Estimated by a model fitted to DFT

* cubic K(111)/rhombohedral KLaO$_2$(0001) stack: ML-estimated r²SCAN+rVV10 (remark: this method failed a lab check: work of separation) work of separation 0.38 J/m2
* Pm-3m Pd3Sn(100) on P63/mmc BaAgP(10-10): ML-estimated r²SCAN+rVV10 (remark: this method failed a lab check: work of separation) work of separation 1.81 J/m2
* CuPd(110) coating on BaF$_2$(111): ML-estimated r²SCAN+rVV10 (remark: this method failed a lab check: a work of adhesion's change between two substrates) work of separation 0.63 J/m2
* hexagonal NbGe$_2$(10$\bar{1}$0)/hexagonal YCo$_5$(10$\bar{1}$0) stack: ML-estimated r²SCAN+rVV10 work of separation 4.05 J/m2
* tetragonal CoSn$_2$(100)/trigonal PtSe$_2$(0001) stack: ML-estimated r²SCAN+rVV10 work of separation 0.59 J/m2
* Al(111) coating on Ta-terminated ε-TaN-type TaN(0001): ML-estimated r²SCAN+rVV10 (remark: this method has passed no lab check, and failed one on pairs that react) work of separation 4.52 J/m2
* cubic SrTl(110)/orthorhombic RuP$_2$(010) stack: ML-estimated r²SCAN+rVV10 (remark: this method failed a lab check: work of separation) work of separation 1.74 J/m2
* cubic CoGa(110)/cubic FeCo(110) stack: ML-estimated r²SCAN+rVV10 work of separation 4.47 J/m2
* cubic Pt(100)/cubic PtAs$_2$(100) stack: ML-estimated r²SCAN+rVV10 (remark: this method failed a lab check: work of separation) work of separation 3.15 J/m2
* orthorhombic GeSe(001)/cubic GaP(110) stack: ML-estimated r²SCAN+rVV10 work of separation 0.5 J/m2
* cubic Pd(100)/orthorhombic Bi$_2$SiO$_5$(110) stack: ML-estimated r²SCAN+rVV10 (remark: this method failed a lab check: work of separation) work of separation 1.23 J/m2
* cubic PdGa(111)/cubic Pd(111) stack: ML-estimated r²SCAN+rVV10 work of separation 3.35 J/m2
* orthorhombic ZnGeN$_2$(100)/monoclinic V$_2$O$_5$(001) stack: ML-estimated r²SCAN+rVV10 work of separation 0.7 J/m2
* Re(0001) coating on N-terminated ε-TaN-type TaN(11$\bar{2}$1): ML-estimated r²SCAN+rVV10 (remark: this method has passed no lab check, and failed one on pairs that react) work of separation 3.55 J/m2
* P63/mmc Tc(0001) on C2/m ZnV2O6(001): ML-estimated r²SCAN+rVV10 (remark: this method failed a lab check: work of separation) work of separation 1.78 J/m2
* cubic CoSi$_2$(111)/cubic GaN(110) stack: ML-estimated r²SCAN+rVV10 (remark: this method failed a lab check: work of separation) work of separation 2.64 J/m2
* tetragonal BaSrTi$_2$O$_6$(110) [perovskite (100)]/tetragonal SrHCl(001) stack: ML-estimated r²SCAN+rVV10 work of separation 0.79 J/m2
* monoclinic ScTaO$_4$(11$\bar{1}$)/cubic YN(100) stack: ML-estimated r²SCAN+rVV10 work of separation 1.42 J/m2
* hexagonal AuSn(0001)/cubic Ra(110) stack: ML-estimated r²SCAN+rVV10 work of separation 2.1 J/m2
* tetragonal ZnCN$_2$(100)/rhombohedral Ga$_2$O$_3$(10$\bar{1}$1) stack: ML-estimated r²SCAN+rVV10 work of separation 1.04 J/m2
* cubic Cu(100)/hexagonal YSi$_2$(10$\bar{1}$0) stack: ML-estimated r²SCAN+rVV10 work of separation 2.67 J/m2
* cubic ScAuSn(110)/cubic KH(110) stack: ML-estimated r²SCAN+rVV10 work of separation 0.87 J/m2
* orthorhombic Pt$_3$Ge$_2$(100)/hexagonal NiSb(10$\bar{1}$0) stack: ML-estimated r²SCAN+rVV10 work of separation 1.98 J/m2
* I-42m V3S(110) on Pnma YF3(010): ML-estimated r²SCAN+rVV10 (remark: this method failed a lab check: work of separation) work of separation 0.69 J/m2